Estimated by a model fitted to DFT

Crystal  Functional  Remark  W_sep [J m⁻²]
film of TaAs2(20-1) on Zr3Al3C5(0001)  ML-r²SCAN+rVV10  -  2.47
film of ZrTe2(0001) on LaSn3(111)  ML-r²SCAN+rVV10  -  0.64
film of IrGe4(0001) on AgAlTe2(103)  ML-r²SCAN+rVV10  this method failed a lab check: work of separation  1.19
film of YSe(100) on TaB2(0001)  ML-r²SCAN+rVV10  -  2.68
film of FePd(001) on orthorhombic BaTiO3(100)  ML-r²SCAN+rVV10  this method failed a lab check: work of separation  2.68
film of ZrCoBi(100) on NdOCl(001)  ML-r²SCAN+rVV10  -  0.6
Co(0001) on RhSi(110)  ML-r²SCAN+rVV10  this method has passed no lab check, and failed one on pairs that react  3.38
film of bcc W(110) on PrCd(100)  ML-r²SCAN+rVV10  -  3.16